Machine-learning estimates, not calculations

ML-r²SCAN+rVV10 gives P21 Te2O5(100) on P63/mmc MoTe2(0001) a work of separation W_sep of 0.35 J m-2. ML-r²SCAN+rVV10 predicts that the Al(111)/ZnTiO3(0001) (ilmenite structure) interface (remark: this method failed a lab check: a work of adhesion's change between two substrates) has a work of separation W_sep of 1.07 J m-2. ML-r²SCAN+rVV10 predicts that a fcc Pd(111)/hexagonal CaAgP(10-10) stack (remark: this method failed a lab check: work of separation) has a work of separation W_sep of 2.94 J m-2. ML-r²SCAN+rVV10 predicts that an orthorhombic Ti6Ge5(110)/CsCl-type NdCd(111) stack has a work of separation W_sep of 2.56 J m-2. ML-r²SCAN+rVV10 predicts that a fcc Au(111)/orthorhombic Ca3VN3(100) stack (remark: this method failed a lab check: work of separation) has a work of separation W_sep of 1.25 J m-2. ML-r²SCAN+rVV10 predicts that a hcp Lu(0001)/tetragonal Ti5Si4(100) stack has a work of separation W_sep of 3.32 J m-2. ML-r²SCAN+rVV10 predicts that Fm-3m Pt(100) on I4/mmm Sm2O2Te(101) (remark: this method failed a lab check: work of separation) has a work of separation W_sep of 1.84 J m-2. ML-r²SCAN+rVV10 predicts that a 413 MAX phase AlTi4N3(0001)/rhombohedral CaSnF6(11-20) stack (remark: this method failed a lab check: work of separation) has a work of separation W_sep of 3.1 J m-2. ML-r²SCAN+rVV10 gives an orthorhombic PbCl2(100)/cubic PbSe(110) stack a work of separation W_sep of 0.28 J m-2. ML-r²SCAN+rVV10 predicts that a hexagonal Pm(0001)/cubic BaS(100) stack (remark: this method failed a lab check: work of separation) has a work of separation W_sep of 0.9 J m-2. ML-r²SCAN+rVV10 predicts that P63/mmc Ho(0001) on Pm-3n Nb3Te(111) has a work of separation W_sep of 3.15 J m-2. ML-r²SCAN+rVV10 predicts that C2/m Ni3Sn4(100) on Im-3m Mo(110) has a work of separation W_sep of 3.54 J m-2. ML-r²SCAN+rVV10 predicts that a trigonal Sc2C(0001)/palmierite-type Sr3V2O8(0001) stack (remark: this method failed a lab check: work of separation) has a work of separation W_sep of 1.21 J m-2. ML-r²SCAN+rVV10 predicts that a rhombohedral LaCuO3(01-12)/fcc Ni(110) stack has a work of separation W_sep of 3.55 J m-2. ML-r²SCAN+rVV10 predicts that a cubic LaS(100)/bcc Nb(110) stack has a work of separation W_sep of 1.9 J m-2. ML-r²SCAN+rVV10 gives P63/mmc Ru(10-10) on F-43m AlAs(100) (remark: this method failed a lab check: work of separation) a work of separation W_sep of 3.32 J m-2. ML-r²SCAN+rVV10 predicts that P6/mmm LaCu2(10-11) on P63/mmc ScTe(10-10) has a work of separation W_sep of 0.83 J m-2. ML-r²SCAN+rVV10 gives a rhombohedral MoB2(10-14)/delafossite PtCoO2(0001) stack a work of separation W_sep of 5.18 J m-2. ML-r²SCAN+rVV10 gives a hexagonal Ti(10-11)/orthorhombic ZnSiN2(010) stack (remark: this method failed a lab check: work of separation) a work of separation W_sep of 3.51 J m-2. ML-r²SCAN+rVV10 predicts that an orthorhombic CaTi2O4(001)/cubic KBr(100) stack (remark: this method failed a lab check: work of separation) has a work of separation W_sep of 0.8 J m-2. ML-r²SCAN+rVV10 gives the Pt(001)/Ti2N(101) (anti-rutile structure) interface (remark: this method has passed no lab check, and failed one on pairs that react) a work of separation W_sep of 4.68 J m-2. ML-r²SCAN+rVV10 predicts that Fm-3m CoSi2(111) on P-3m1 Er2O2Se(01-11) (remark: this method failed a lab check: work of separation) has a work of separation W_sep of 1.18 J m-2. ML-r²SCAN+rVV10 predicts that an orthorhombic Ru5Si3(100)/cubic YP(100) stack has a work of separation W_sep of 2.51 J m-2. ML-r²SCAN+rVV10 predicts that the CuAu(101)/LiNbO3(11−20) (lithium niobate structure) interface (remark: this method failed a lab check: a work of adhesion's change between two substrates) has a work of separation W_sep of 1.05 J m-2.